Within ML-r2SCAN meta-GGA, Ba3Sb2P (P-62m) is found to have a shear modulus of 16.4 GPa.
Within ML-r2SCAN+rVV10, the cesium indium silver phosphide Cs11In6AgP10 (P1) is found to have a bulk modulus of 19.6 GPa.
The (11-2) facet of neodymium aluminum iridium oxide Nd2AlIrO6 (P21/c) was studied in ML-r2SCAN meta-GGA (remark: 4f levels left out), where its ionization energy equals 4.81 eV.
Within ML-r2SCAN meta-GGA, K2LuIO6 (I4/mcm) is found to have a formation energy of -1.79 eV/atom.